Crystal & Symmetry & Method & Formation energy [eV/atom] \\
\hline
Ba6Pa2Rh & P4/mmm & ML-r²SCAN & -0.01 \\
CoNi$_5$Al$_3$AgAs$_2$ & Pmn2$_1$ & ML-r²SCAN & -0.37 \\